# Surrogate-model predictions for possibly hypothetical materials

Calculations on Mg2Ca2P2O [I4/mmm] (T = 300 K) with ML-r2SCAN yield an isotopically pure lattice thermal conductivity of 7.5 W m-1 K-1.

Calculations on Ba9Ca3As8Se12O20 [P6_3mc] (T = 300 K) with ML-r2SCAN yield an isotopically pure lattice thermal conductivity of 0.59 W m-1 K-1.

Calculations on K6Sr3Pb3Au6Sn6Sb2S32 [R3] (temperature: 300) with ML-r2SCAN yield a κL (avg., isotopically pure, 300 K, r2SCAN-BTE) of 0.318 W m-1 K-1.

With ML-r2SCAN, we obtain for DyTa7O19 [R3m] (temperature: 300) a κL (avg., isotopically pure, 300 K, r2SCAN-BTE) of 1.74 W m-1 K-1.

Calculations on CuYS2 [P-4m2] (temperature: 300) with ML-r2SCAN yield a κL (avg., isotopically pure, 300 K, r2SCAN-BTE) of 2.44 W m-1 K-1.

With ML-r2SCAN, we obtain for yttrium orthoarsenate [I4_1/a] (T = 300 K) an isotopically pure lattice thermal conductivity of 11.2 W m-1 K-1.

With ML-r2SCAN+U, we obtain for MgMnP2O7 [C2] (at 300 K) an isotopically pure lattice thermal conductivity of 2.39 W m-1 K-1.

Calculations on NaCuTiSe3 [P2_1/m] with ML-r2SCAN yield a κL (avg., isotopically pure, 300 K, r2SCAN-BTE) of 1.31 W m-1 K-1.

Calculations on magnesium ditantalate [P-31m] with ML-r2SCAN yield a κL (avg., isotopically pure, 300 K, r2SCAN-BTE) of 5.5 W m-1 K-1.

Calculations on RbCd2B3O7 [C2/c] (T = 300 K) with ML-r2SCAN yield an isotopically pure lattice thermal conductivity of 1.33 W m-1 K-1.

With ML-r2SCAN+rVV10, we obtain for CaScBiS4 [P2/m] (at 300 K) an isotopically pure lattice thermal conductivity of 3.8 W m-1 K-1.

Calculations on Ca4Sn3SiN8 [R-3m] (at 300 K) with ML-r2SCAN yield an isotopically pure lattice thermal conductivity of 6.3 W m-1 K-1.